Learned estimates of DFT results for materials that may not exist.

Q: What does ML-r2SCAN+U+rVV10 give for Rb2CoCl4 (Pnma)?
A: The formation energy from the elements is -1.75 eV atom⁻¹.

Task: estimate the ML-r2SCANh result for ordered Rb₀.₅Li₀.₅NO₃ (P-4m2, No. 115).
Answer: formation energy from the elements -0.97 eV atom⁻¹

Task: estimate the ML-r2SCAN+U result for Fe₃MnSe₅ (C2/m, No. 12).
Answer: formation energy from the elements -0.46 eV atom⁻¹

Task: estimate the ML-r²SCAN result for Sr₁₀Zr₆Te (I-42m, No. 121).
Answer: formation energy from the elements -0.05 eV atom⁻¹

Task: estimate the ML-r2SCAN+rVV10 result for BeIn₂Po₄ (I-4, No. 82).
Answer: formation energy from the elements -0.24 eV atom⁻¹

Task: estimate the ML-PBE0 result for ordered CsRb₁.₅K₀.₅NbO₄ (P1, No. 1).
Answer: formation energy from the elements -2.21 eV atom⁻¹

Task: estimate the ML-r²SCAN result for Th₂V₁₉As₄N₁₀ (Pm, No. 6).
Answer: formation energy from the elements -1.06 eV atom⁻¹

Task: estimate the ML-r²SCAN result for SrCaIn₂O₅ (Pnnm, No. 58).
Answer: formation energy from the elements -2.39 eV atom⁻¹